Estimates, from a fitted model

# ML-estimated formation enthalpy [eV per atom]; ML-estimated hardness [GPa]; ML-estimated volume per atom V₀ [Å³]; ML-estimated Debye characteristic temperature [K]
HfSb is -0.73 3.94 23.3 250
Pt(SeO4)2 is -0.62 4.65 13.73 290
Gd4P3 is -1.53 4.38 24.0 270
PdP is -0.49 6.1 15.45 300
Mn5Al6O16 is -2.85 15.8 9.51 710
FeN2 is 0.14 16.7 8.07 760
SrAl2N4 is -1.18 10.4 13.07 570
In0.08Cu0.92O is -0.83 5.4 10.97 380
InGaPd2 is -0.63 3.33 15.93 250
ZrBi2 is -0.46 2.09 26.2 210
InBi3 is -0.05 0.473 31.0 100
B2ZnO4 is -2.52 14.0 8.74 770
GdNd2 is -0.06 0.57 33.4 170
Cu6Re2ON6 (R-3) is 0.04 5.3 12.73 280
tetragonal Pt2Pd (I4/mcm, tetragonal) is -0.01 0.80 14.91 250
AsCu3O4 is -0.92 3.35 12.17 320
Y3SbO3 is -3.12 6.4 18.56 350
NdGa4 is -0.51 3.44 19.73 290
LuMo2 is -0.03 5.7 19.10 270
Mg3Pb is -0.14 1.44 23.8 220
HoTeF is -2.82 3.66 22.6 230
LaFe2 is 0.00 3.29 18.41 220
K2CaH4 is -0.41 1.19 19.24 370
Cs5Ga8 (P21/c) is -0.25 1.76 32.7 170